Estimates, from a fitted model

Columns: ML-estimated elastic constant C13 [GPa]; ML-estimated Youngs modulus [GPa]; ML-estimated thermal conductivity [W/(m K)]; ML-estimated formation enthalpy [eV/atom]; ML-estimated bulk modulus B [GPa]
Co5Li2 70 120 45.6 0.00 110
Fe0.99Ni0.01CO3 77 120 4.31 -1.6 118
SrH2S2 (P-3m1, no. 164) 11.0 27 4.34 -1.1 20.2
InRbO2 47.4 130 4.19 -1.8 97
Mg0.98Cr0.02O2H2 8.4 90 14.4 -1.9 40.6
Nd2Mn 23.5 41 2.77 -0.05 35.5
SrTaTe2As 22.1 53 0.94 -1.0 44.3
Zr0.92Tb0.08P1.97 70 190 7.0 -1.1 138
Co0.982Mn0.018O2H2 28.7 79 6.7 -1.1 53
V2La2CsO9 42.0 74 1.79 -3.0 57
InAg2 61 66 97 -0.05 78
Y0.25Nd0.75 19.7 44 10.3 -0.05 34.5
Sc0.55SbCo2.45O6 121 180 3.48 -1.8 178
ErVO1.6S2.4 47.8 76 2.48 -2.2 81
Zn0.07V2Mn0.93O4 (I4_1/a, no. 88) 141 140 5.8 -2.5 158
Zn3BeO4 112 160 14.6 -2.1 157